# Learned estimates of DFT results (not first-principles results)

Calculations on a dilute Si solute in bcc hafnium metal with ML-r²SCAN yield a solution energy E_sol (elemental solute reference) of -0.58 eV.
With ML-PBEsol, we obtain for rhombohedral Mg3Ti4ReN8 (space group R-3m) a shear modulus of elasticity of 177 GPa.
Calculations on monoclinic GeSbSe4 (space group C2/m) with ML-r2SCAN+rVV10 yield an E_form of -0.19 eV/atom.
With ML-r2SCAN+rVV10, we obtain for rhombohedral MgPtN2 (space group R-3m) a κ_L (avg., isotopically pure, 300 K, r2SCAN-BTE) of 59 W/(m·K).
With ML-r2SCAN with HSE06 band edges, we obtain for a Ta-site vacancy (V_{Ta}) in tetragonal Ta2RuPdSn2 (space group I-42d) (in the growth that favours it most) (remark: further charges may be stable) a defect formation energy with E_F halfway between the VBM and CBM of 2.79 eV.
Calculations on the (112) facet of tetragonal Lu2Al2GaAs5 (space group P-4) with ML-r²SCAN yield a surface energy of 0.75 J m⁻².
Calculations on the NdTe(100)/Ca2Si(001) interface with ML-r2SCAN+rVV10 with HSE06 band edges (remark: this method failed a lab check; 4f levels left out) yield an electron injection barrier of 0.45 eV.
With ML-r²SCAN, we obtain for the (001) surface of SrW2Si2 (space group I4/mmm) a WF of 1.91 eV.
Calculations on the (20-21) facet of hexagonal KPd2 (space group P63/mmc) with ML-r²SCAN yield a WF of 2.91 eV.
With ML-r2SCAN+rVV10, we obtain for non-crystalline P0.5Hf0.5Ox (remark: a learned potential made the glass) an elastic modulus (E) of 77 GPa.
With ML-r²SCAN, we obtain for Zn and Cu on each other's sites in Zr6Cu5Zn (space group Immm) (charge: 0) a formation energy of a close antisite pair of -0.09 eV.
With ML-r2SCAN+rVV10, we obtain for amorphous In23Se44Sr33 (remark: a learned potential made the glass) an E_form of -1.23 eV/atom.